{"formula": "monoclinic C3H7N9O", "sg": "P2_1/c, #14", "xc": "ML-HSE06", "predicted band gap [eV]": 4.68}
{"formula": "TiNbN2", "sg": "P63/mmc", "case": "neutral N vacancy, N-rich", "xc": "ML-r²SCAN", "formation energy [eV]": 2.31}
{"formula": "monolayer MoSSe (Se side down) on TaN(100)", "xc": "ML-r2SCAN+rVV10", "unrelaxed work of separation [J/m²]": 1.24}
{"formula": "MgS/ZnS0.375Se0.625 heterojunction (substrate: GaAs(110))", "xc": "ML-HSE06 with spin–orbit coupling", "remark": "this method failed a lab check", "electron barrier from the first layer into the second [eV]": -0.67}
{"formula": "orthorhombic Zn9Ge4Mo3", "sg": "Pmn2_1, #31", "xc": "ML-r2SCAN, quasi-harmonic to first order", "mean linear thermal expansion at 300 K by r2SCAN [10⁻⁶/K]": 12.8}
{"formula": "amorphous ScSmO3/Si heterojunction", "xc": "ML-r2SCAN with hybrid band edges", "remark": "a learned potential made the glass; this method failed a lab check; 4f levels left out", "electron barrier [eV]": 1.68}
{"formula": "AlSb/Al0.875Ga0.125As0.0625Sb0.9375 heterojunction (substrate: Al0.625Ga0.375As0.1875Sb0.8125(001))", "xc": "ML-HSE06 with spin–orbit coupling", "remark": "this method failed a lab check", "hole barrier from the first layer into the second [eV]": -0.01}
{"formula": "monolayer PtSe2 contacted by ZrTe2", "xc": "ML-r2SCAN+rVV10", "unrelaxed work of separation [J/m²]": 0.26}
{"formula": "cubic strontium monotelluride", "sg": "Fm-3m, #225", "case": "S_Te, in the growth limit that most favours this defect", "xc": "ML-r2SCAN+rVV10 with HSE06 band edges", "remark": "further charges may be stable", "formation energy with Fermi level in mid gap [eV]": 0.33}
{"formula": "film of Bi(0001) on Mg2SiO4(100)", "xc": "ML-r2SCAN+rVV10 with HSE06 band edges", "electron barrier [eV]": 4.04}
{"formula": "orthorhombic Na2SeS4(101) surface", "sg": "Pnma, #62", "case": "from the bulk band edges", "xc": "ML-HSE06", "ionization energy [eV]": 5.89}
{"formula": "In0.1875Ga0.8125Sb/In0.0625Ga0.9375Sb on InP0.8125Sb0.1875(001)", "xc": "ML-HSE06 with spin–orbit coupling", "remark": "this method failed a lab check", "hole barrier from the first layer into the second [eV]": 0.04}
{"formula": "amorphous LaHfOxNy (La:Hf = 85:15, O:N = 82:18)", "xc": "ML-r2SCAN+rVV10", "remark": "a learned potential made the glass", "Young's modulus [GPa]": 80}
{"formula": "cubic silver tantalate", "xc": "ML-r²SCAN", "electronic permittivity": 5.97}
{"formula": "CoAl on BAs(001)", "xc": "ML-r2SCAN with HSE06 band edges", "remark": "this method failed a lab check", "electron barrier [eV]": 1.27}
{"formula": "KDyS2", "sg": "R-3m", "xc": "ML-r²SCAN", "mean lattice thermal conductivity with one isotope of each element at 300 K by the Boltzmann equation in r2SCAN [W/(m K)]": 4.9}